Properties predicted by machine learning for materials that may not exist (not simulated directly):

tetragonal BeGa₂Te₄ (I-4) by ML-r²SCAN+rVV10 -> average electron effective mass 0.38 m₀
AgTaO₃/KNbO₃ heterojunction, coherently strained to (001)-oriented SrTiO₃ by an ML model of a dielectric-dependent hybrid with spin–orbit coupling (remark: this method failed a lab check) -> barrier height for holes going from AgTaO₃ to KNbO₃ 0.60 eV
ScSi(010) (Cmcm)/BaS₃(100) (P-42₁m) interface by ML-r²SCAN+rVV10 with HSE06 band edges (remark: this method failed a lab check) -> Φ_Bn 0.94 eV
monoclinic Al₂Te₃ (001) surface (P2₁/m), from the bulk band edges by ML-r²SCAN+rVV10 -> E_vac − E_VBM 5.19 eV
BeS (I4/mmm) by ML-r²SCAN+rVV10 -> average electron effective mass 0.42 m₀
cubic ordered Ti₃In₀.₅Ga₀.₅ (Pm-3) by ML-PBEsol with spin–orbit coupling -> intrinsic resistivity at 300 K 81 μΩ·cm
amorphous In₀.₁₃Sb₀.₁₈Te₀.₆₉ by ML-r²SCAN+rVV10 (remark: a learned potential made the glass) -> modulus of elasticity 21.8 GPa
amorphous Si65La35 oxynitride with 47% N by ML-r²SCAN with HSE06's shift (remark: a learned potential made the glass; this method failed a lab check) -> estimated band gap energy by the Tauc method 4.35 eV